Estimates for ideal, clean interfaces

{"formula": "Ti2AlC(0001) (P6_3/mmc) on top of Nb3B2(111) (P4/mbm)", "xc": "ML-estimated r²SCAN+rVV10", "work of separation per unit area [J/m²]": 4.67}
{"formula": "CdSe(11-20) (P6_3mc) on top of SiO2(110) (I-42d)", "xc": "ML-estimated r²SCAN+rVV10", "work of separation per unit area [J/m²]": 0.58}
{"formula": "P42/mnm CrO2(110) on P-62m TaN(11-20)", "xc": "ML-estimated r²SCAN+rVV10", "work of separation per unit area [J/m²]": 1.19}
{"formula": "HfSiS(001) (P4/nmm) on top of Sb2S3(100) (Pnma)", "xc": "ML-estimated r²SCAN+rVV10", "remark": "this method failed a lab check: work of separation", "work of separation per unit area [J/m²]": 0.31}